Task: estimate the ML-HSE06 with spin–orbit coupling result for InAs/GaAs0.9375Sb0.0625 on GaSb(001) (remark: this method failed a lab check).
Answer: hole barrier from the first layer into the second -0.36 eV

Q: What does ML-HSE06 with spin–orbit coupling give for Si0.90625Sn0.09375/Sn on GaAs(001) (remark: this method failed a lab check)?
A: The hole barrier from the first layer into the second is -0.60 eV.

Q: What does ML-HSE06 with spin–orbit coupling give for In0.4375Al0.1875Ga0.375As/InP on InP(001) (remark: this method failed a lab check)?
A: The hole barrier from the first layer into the second is 0.36 eV.

Q: What does ML-HSE06 with spin–orbit coupling give for GaSb/GaAs0.1875Sb0.8125 on InP(001) (remark: this method failed a lab check)?
A: The hole barrier from the first layer into the second is 0.15 eV.

Q: What does ML-HSE06 with spin–orbit coupling give for Hg0.1875Zn0.8125S0.8125Te0.1875/In0.125Al0.875As0.4375P0.5625 on GaAs(001) (remark: this method failed a lab check)?
A: The hole barrier from the first layer into the second is -0.14 eV.

Q: What does ML-HSE06 with spin–orbit coupling give for InAs0.5Sb0.5/In0.375Al0.625As0.875Sb0.125 on In0.5625Al0.4375As0.3125Sb0.6875(001) (remark: this method failed a lab check)?
A: The hole barrier from the first layer into the second is 0.30 eV.

Q: What does ML-HSE06 with spin–orbit coupling give for InAs0.0625P0.9375/AlAs0.375P0.625 on GaSb(110) (remark: this method failed a lab check)?
A: The hole barrier from the first layer into the second is 0.04 eV.

Q: What does ML-HSE06 with spin–orbit coupling give for In0.625Ga0.375As/Al0.8125Ga0.1875Sb on InP(001) (remark: this method failed a lab check)?
A: The hole barrier from the first layer into the second is -0.50 eV.

Task: estimate the ML-HSE06 with spin–orbit coupling result for In0.0625Al0.5625Ga0.375As/AlAs0.25P0.75 on Si(110) (remark: this method failed a lab check).
Answer: hole barrier from the first layer into the second 0.82 eV

Task: estimate the ML-HSE06 with spin–orbit coupling result for In0.5Ga0.5As0.9375Sb0.0625/InP on InP(001) (remark: this method failed a lab check).
Answer: hole barrier from the first layer into the second 0.53 eV

Task: estimate the ML-HSE06 with spin–orbit coupling result for Al0.6875Ga0.3125As/In0.25Ga0.75As0.4375P0.5625 on GaAs(001) (remark: this method failed a lab check).
Answer: hole barrier from the first layer into the second -0.16 eV

Task: estimate the ML-HSE06 with spin–orbit coupling result for In0.125Al0.5Ga0.375As/In0.4375Ga0.5625As on GaAs(001) (remark: this method failed a lab check).
Answer: hole barrier from the first layer into the second -0.38 eV